Approximate values from a learned model for known or invented materials.

[ML-r2SCAN+rVV10] amorphous La56Y24Mg20 oxide (remark: a learned potential made the glass): modulus of elasticity = 88 GPa
[ML-r2SCAN+rVV10] TaAsNF₇ in No. 14, neutral nitrogen monovacancy, N-rich: defect formation energy = 2.45 eV
[ML-r2SCAN+rVV10] Pb(111) on Al2SiO5(101) (andalusite structure) (remark: this method failed a lab check): W_sep = 0.36 J/m^2
[ML-r2SCAN] crystalline Ag₃Nb on an a-ZrO₂ substrate, interfacial oxygen 4.5 nm⁻² (remark: a learned potential made the glass; this method failed a lab check): effective work function = 4.36 eV
[ML-r2SCAN with HSE06 band edges] Ba₆HfTa₄O₁₈ in No. 166, substitutional tungsten on the tantalum site, in the growth regime where the defect forms most readily (remark: further charges may be stable): E_form (E_F at midgap) = -0.78 eV
[ML-r2SCAN] MgPd₃ in No. 221: shear modulus μ = 39.5 GPa
[ML-r2SCAN] crystalline WSbC2 on amorphous HfO2 with 2 O/nm² between them (remark: a learned potential made the glass; this method failed a lab check): effective work function = 4.75 eV
[ML-r2SCAN] GaWN₂ in No. 51: compression modulus = 244 GPa
[ML-r2SCAN+rVV10] BaCd₃Sc₂Ru₂O₁₂ in No. 82: E_f = -2.11 eV per atom
[ML-r2SCAN+U] AlTi₃(ScO₃)₄ in No. 5: predicted energy gap = 1.38 eV
[ML-r2SCAN+rVV10] Sr₂MgZrSe₅ in No. 4: effective mass of holes = 0.91 m_0
[ML-HSE06+SOC] InAlAs (In fraction 0.75)/Cd₀.₄₃₇₅Mg₀.₅₆₂₅S₀.₃₇₅Se₀.₆₂₅ interface grown on InAs₀.₆₂₅P₀.₃₇₅(001) (remark: this method failed a lab check): hole barrier from the first layer into the second layer = 1.31 eV
[ML-HSE06] C₁₃H₁₈BrClO₃(001) surface in No. 4, from the bulk band edges: ionization potential (IP) = 6.30 eV
[ML-HSE06] HfSe₂ (hafnium diselenide) in No. 164, substitutional nitrogen on the selenium site (remark: further charges may be stable): (1+/0) level relative to the valence band maximum = 0.01 eV
[an ML model of a learned potential] Si₁₄As₅₀Se₃₆ glass (at.%): mass density ρ_m = 3.87 g/cc
[ML-HSE06] amorphous Se59Ti41 oxynitride with 39% N (remark: a learned potential made the glass): predicted bandgap with tail states = 2.71 eV
[ML-r2SCAN+rVV10] (B₂O₃)₀.₆₁₃(SrO)₀.₂₇₄(SiO₂)₀.₁₁₃ glass (remark: a learned potential made the glass): modulus of elasticity = 46.6 GPa
[ML-r2SCAN with HSE06 band edges] cadmium silicon phosphide chalcopyrite, cadmium-on-phosphorus antisite (remark: further charges may be stable): (1+/0) level relative to the valence band maximum = 1.32 eV
[ML-r2SCAN] CaMgF4 in P2/c, (201) surface: γ_surf = 0.66 J/m^2
[ML-r2SCAN with HSE06 band edges] Al₂S₃ (aluminum sulfide) in No. 141, substitutional phosphorus on the sulfur site (remark: further charges may be stable): (1+/0) level relative to the valence band maximum = 0.60 eV
[ML-HSEsol] MnCd3Si4P8 in Cc: electronic dielectric constant = 9.3
[ML-r2SCAN] Ti₂CP(20-21) surface in No. 194: γ_surf = 1.90 J/m^2
[ML-r2SCAN] glassy Fe₆₆Mo₃₄ (at.%) (remark: a learned potential made the glass): per-atom formation energy = 0.27 eV per atom
[ML-HSE06] (SiO₂)₀.₅₇₉(MgO)₀.₃₂₈(Ta₂O₅)₀.₀₉₃ glass (remark: a learned potential made the glass): predicted bandgap with tail states = 5.19 eV